Rough figures, taken from calculations and perturbed at random

Formula, System, Theory, Remark, +4/0 thermodynamic level (from VBM) [eV]
monoclinic HfO2, C on the O sublattice next to Cu at an interstitial site, approximate HSE06, the host may rearrange around C_O–Cu_i(+4); a level of C_O–Cu_i may be missing, 3.28